Rough figures, taken from calculations and perturbed at random.

System: C on Al's site next to N on O's site in alpha-Al2O3 (R-3c); functional: approximate DFT-HSE06; (0/-2) transition level below the conduction band: 2.5 eV.
What does approximate DFT-HSE06 give for the (0/-2) transition level below the conduction band of the Zn–Mg complex (Zn_{In}–Mg_{In}) in zinc-blende indium(III) phosphide (F-43m)? about 0.99 eV.
We consider the Si–Fe complex (Si_{Ga}–Fe_{Ga}) in monoclinic gallium(III) oxide, for which the approximate DFT-HSE06 (+2/+1) double donor level below the conduction band is about 3.6 eV.
Approximate DFT-HSE06 | an As-for-N substitution (As_{N}) in wurtzite gallium(III) nitride (P6₃mc) | donor ionization energy (+1/0) | about 2.4 eV
The value we adopt for the approximate DFT-HSE06 (0/-1) acceptor level below the conduction band of a Ti-for-Mo substitution (Ti_{Mo}) in molybdenite (molybdenum disulphide) (P6₃/mmc) is 0.67 eV.
The table lists the approximate DFT-HSE06 (-1/-3) transition level below the conduction band for the vacancy–Na complex (Vac_{Cd}–Na_{Cd}) in cubic cadmium telluride as about 0.26 eV.
Entry for a vacancy of Si next to a vacancy of Si in 4H-SiC (P63mc) (remark: v_Si–v_Si(-3) can rearrange into a lower defect; the host may rearrange around v_Si–v_Si(-3); v_Si–v_Si(-4) can rearrange into a lower defect; v_Si–v_Si(-4) may not be converged): approximate DFT-HSE06 (-3/-4) transition level below the conduction band = about 0.40 eV.
With approximate DFT-HSE06, the (+5/+4) transition level below the conduction band for C on Al's site next to C on O's site in α-Al2O3 (R-3c) (remark: C_Al–C_O(+5) may not be converged; the host may rearrange around C_Al–C_O(+4); the host may rearrange around C_Al–C_O(+5); a level of C_Al–C_O may be missing) is 7.3 eV.
The entry for the N–Li complex (N_{O}–Li_{Ga}) in beta-gallium(III) oxide records the approximate DFT-HSE06 (-2/-3) triple acceptor level below the conduction band as 0.02 eV.
Estimated (+3/+2) triple donor level below the conduction band for the Sn–In complex (Sn_{Zn}–In_{Zn}) in wurtzite zinc(II) oxide (approximate DFT-HSE06): 0.62 eV.
For the Y–C complex (Y_{Zr}–C_{O}) in monoclinic ordered Hf₀.₅Zr₀.₅O₂ (Pc, an ordered alloy) (remark: the host may rearrange around C_O–Y_Zr(+3)), the (+3/+2) triple donor level below the conduction band expected from approximate DFT-HSE06 is about 3.34 eV.
Question: For the Li–N complex (Liᵢ–N_{O}) in alpha-quartz silicon dioxide (P3₂21), what is the donor ionization energy (+1/0) in approximate DFT-HSE06? Answer: 5.9 eV.
Approximate DFT-HSE06 puts the (0/-2) transition level below the conduction band for a vacancy of N next to interstitial H in Si2N2O (Cmc21) (remark: v_N–H_i(0) can rearrange into a lower defect; v_N–H_i can rearrange into a lower defect) at 2.0 eV.
